Estimated by a model fitted to DFT

ML-estimated HSE06 hybrid DFT gives the complex formed by an oxygen self-interstitial and tellurium substituting for oxygen (O$_{i}$–Te$_{O}$) in monoclinic hafnium oxide a binding energy of the complex (Te$_{O}^{4+}$ + O$_{i}^{0}$ → (Te$_{O}$–O$_{i}$)$^{4+}$, energy cost of separating the pair) of 3.34 eV.